compound; symmetry; functional; estimated bandgap energy [eV]
Ag1 Al1 Cd2 S4; No. 8; ML-r2SCAN+rVV10; 1.18
Hg2 Pd2 Zr1; No. 139; ML-r²SCAN; 0.00